Neural-network predictions for real and hypothetical materials (not first-principles results).

| Crystal | Space group | Theory | Predicted band gap [eV] |
|---|---|---|---|
| Sr₃Al₃Zr₂SbO₁₄ | P321 | ML-DD-r2SCANH with spin-orbit coupling | 7.39 |
| B13H20O4 | C2 | ML-hybrid DFT (HSE06) | 5.87 |
| Sr₅Ti₃Si₁₆N₂₈ | R3̄m | ML-hybrid DFT (HSE06) | 0.88 |
| ScSbAs | Amm2 | ML-hybrid DFT (HSE06) | 0.00 |
| Mg₂TaN₃ | P31m | ML-hybrid DFT (HSE06) | 2.67 |
| Rb₃AsS₂O | P1̄ | ML-hybrid DFT (HSE06) | 3.32 |
| Rb₆CaBr₈ | R3̄ | ML-hybrid DFT (HSE06) | 5.38 |
| Cs4Sn2I10BrCl | C2 | ML-hybrid DFT (HSE06) | 1.38 |